Learned estimates of DFT results (not simulated directly):

ML-r²SCAN+rVV10 run on amorphous N87Hf13 oxide (remark: a learned potential made the glass) finished: energy of formation ΔE_f = -1.40 eV per atom
ML-r²SCAN+rVV10 run on C3H10NBr [#158] finished: K_0 = 13.0 GPa
ML-r²SCAN+rVV10 with HSE06 band edges run on Fm-3m RbH(100) on F-43m GaAs(100) finished: ΔE_v (RbH relative to GaAs) = -1.95 eV
ML-DFT (r2SCAN) run on Al1 Mo1 Y2 [#40] finished: predicted bandgap energy = 0.00 eV
ML-DFT (r2SCAN) run on As4 Hf1 K8 [#227], temperature: 300 K finished: lattice contribution to thermal conductivity in the isotopically pure limit = 0.83 W/m·K
ML-DFT (r2SCAN) run on C6 In4 N12 S1 [#8] finished: ion-clamped dielectric constant = 4.29
ML-DFT (r2SCAN) run on amorphous Ge23Si22Te41S14 (remark: a learned potential made the glass) finished: dielectric constant κ (static) = 14.1
ML-r²SCAN+rVV10 with HSE06 band edges run on Ca3 Ge2 Hg1 Mo2 Se14 [#31], calcium interstitial (Ca_i) (remark: further charges may be stable) finished: ε(0/1+) − E_v = 1.56 eV
an ML model of the study of adsorption in HSE06+D4 (starting from r²SCAN's structures) run on Rh3CuNi4 [I4/mmm], (100) surface finished: HSE06-D4 adsorption energy of CO = -2.29 eV
ML-r²SCAN+rVV10 run on a-Pb0.48Si0.32La0.12W0.08Ox (remark: a learned potential made the glass) finished: energy of formation ΔE_f = -2.39 eV per atom
ML-DFT (r2SCAN) run on bcc W, Pd at infinite dilution finished: dissolution energy from the elemental solute = 1.48 eV
ML-r²SCAN with HSE06's shift run on a-Zr-Sr-O-N (cation ratio Zr:Sr = 56:44, N/(N+O) = 0.22) (remark: a learned potential made the glass; this method failed a lab check) finished: predicted Tauc gap = 3.62 eV
ML-HSE06 with spin–orbit coupling run on Ge/In0.375Al0.5625Ga0.0625As0.125P0.875 on Si(110) (remark: this method failed a lab check) finished: ΔE_c (In0.375Al0.5625Ga0.0625As0.125P0.875 relative to Ge) = -0.07 eV
ML-DFT (r2SCAN) run on Ge2 Mg1 O8 Sr3(0001) slab [#164], from the bulk band edges finished: ionization energy = 5.01 eV
ML-HSE06 with spin–orbit coupling run on interface of In0.0625Ga0.9375As0.0625Sb0.9375 with InAs1−xPx (x = 0.125), (001) orientation, at the in-plane lattice constant of GaSb (remark: this method failed a lab check) finished: ΔE_c (InAs0.875P0.125 relative to In0.0625Ga0.9375As0.0625Sb0.9375) = -0.69 eV
ML-hybrid DFT (HSE06) run on Cs5 I1 O12 Zr3 [#65] finished: predicted bandgap energy = 3.63 eV